Estimated by a model fitted to DFT

Task: estimate the ML-HSE06 result for a vacancy on the N site paired with an Al atom at an interstitial site in wurtzite AlN (remark: shallow levels aren't counted).
Answer: -1/-2 ionization level above the VBM 5.45 eV

Q: What does ML-HSE06 give for a chlorine interstitial beside manganese replacing a gallium atom in wurtzite GaN (remark: shallow levels aren't counted)?
A: The +1/0 level, VBM-referenced is 1.27 eV.

Q: What does ML-HSE06 give for one O atom in an interstitial position and the Al-on-Hf substitution on neighbouring sites in monoclinic HfO2 (P21/c) (remark: shallow levels aren't counted)?
A: The position of the 0/-1 level above the VBM is 1.48 eV.

Task: estimate the ML-estimated HSE06 result for a single N interstitial in the first coordination shell of interstitial F in diamond (remark: shallow levels aren't counted).
Answer: -1/-2 level relative to the VBM 4.3 eV

Task: estimate the estimated HSE06 result for Bi on Ge's site next to interstitial K in germanium (remark: shallow levels aren't counted).
Answer: E(+2/0) − E_VBM 0.62 eV

Q: What does ML-estimated HSE06 give for the nearest-neighbour configuration of the Sb-on-La substitution and Mg at a site normally held by Al in rhombohedral LaAlO3 (remark: shallow levels aren't counted)?
A: The ε(-1/-3) referenced to the valence band edge is 4.78 eV.

Task: estimate the ML-HSE06 result for a nearest-neighbor pair of strontium in place of one tin atom and fluorine replacing an oxygen atom in rutile SnO2 (remark: shallow levels aren't counted).
Answer: +2/+1 thermodynamic level (from VBM) 0 eV

Q: What does ML-predicted HSE06 give for Y on In's site next to interstitial Fe in cubic In2O3 (remark: shallow levels aren't counted)?
A: The thermodynamic charge transition level (+3/+2) from the valence band is 0.83 eV.

Task: estimate the ML-predicted DFT-HSE06 result for a pair made of La at the Ga position and vanadium at an interstitial site in zinc-blende GaAs (F-43m) (remark: shallow levels aren't counted).
Answer: trap level Et − Ev (2+/1+) 0.4 eV

Task: estimate the estimated HSE06 result for Ta on the La site paired with an extra, interstitial O atom in hexagonal La2O3 (P-3m1) (remark: shallow levels aren't counted).
Answer: transition level above valence band (-3/-4) 5.3 eV

Task: estimate the ML-predicted HSE06 result for substitutional Zr on the Cd site paired with Zn on the Cd sublattice at nearest-neighbour distance in zinc-blende CdTe (remark: shallow levels aren't counted).
Answer: +2/0 ionization level above the VBM 1.45 eV

Q: What does ML-estimated HSE06 give for the first-neighbour pair formed by one Cd atom in place of a host Si atom and the N interstitial in 3C-SiC (F-43m) (remark: shallow levels aren't counted)?
A: The +1/0 charge-state transition energy above the VBM is 0.35 eV.